Estimates, from a fitted model

# ML-estimated formation enthalpy [eV/atom]; ML-estimated thermal conductivity [W/(m K)]
Ir9AlSr2: -0.25 11.5
ZrGe0.15Si0.85S: -1.4 21.5
Ti2SiAl3: -0.52 24.4
Rb3TbF6: -3.5 1.34
V3KO8: -2.4 2.21
Li16.4Ni0.02Si4: -0.23 2.07
Pd3Ir: 0.08 71
IrGd: -0.70 19.5
Mo0.9Pt1.1: -0.31 24.0
EuHO: -2.1 3.27
Gd4As3: -1.4 2.09
AlBr15Ga2SSe2: -0.70 0.58
Tl2La: -0.47 10.4
NiGaNO: -0.9 13.0
Co0.94Zn0.06O: -1.3 7.2
NbTe: -0.40 14.7
BaCl5Gd2N: -2.5 0.97
TlAg9S5: -0.14 0.219
TlCs: -0.28 0.70
STeO5 (Pbcm): -1.3 1.98
Ce2Rb9B5N10: -0.9 1.86
Si2Pd: -0.33 29.5
Cd2MnK4Br10: -1.5 0.56
LiHPt2O5: -1.0 6.0